crystal & space group & theory & bulk modulus B [GPa] \\
\hline
Zn$_2$PtPd$_2$ & P4/mmm & ML-r2SCAN & 174 \\